Machine-learning estimates, not calculations

[ML-estimated r2SCAN] ZrO2 (P21/c), vanadium migration by the interstitial mechanism, monoclinic, charge +1: migration barrier = 2.71 eV
[ML-estimated HSE06] CdTe, I-Zn pair (I(Te)–Zn(Cd)): pairing energy for I(Te)⁺¹ + Zn(Cd)⁰ -> (I(Te)–Zn(Cd))⁺¹ (isolated defects minus complex) = 0.07 eV
[ML-estimated HSE06] β-Ga2O3 (C2/m), La on Ga's site next to Sr on Ga's site (remark: shallow levels aren't counted): charge-state transition level (0/+1) under the CBM = 3.47 eV
[ML-predicted HSE06] monoclinic HfO₂, Cd-Li pair (Cd(Hf)–Liᵢ) (remark: shallow levels aren't counted): charge-state transition level (−1/0) referenced to the VBM = 0.85 eV